Calculated results with some random noise added

Calculations on the 1NN complex of a single B atom replacing Ge with a vacancy on the Ge sublattice in SiGe, ordered as zinc blende (the real alloy is random) with approximate HSE06 (remark: B_Ge–v_Ge(0) can rearrange into a lower defect; v_Ge(0) can rearrange into a lower defect) yield a neutral-state association energy of 0.64 eV. Calculations on Mg on In's site next to Sn on In's site in bixbyite In2O3 with approximate HSE06 yield a ε(+1/0) − E_V of 0.4 eV.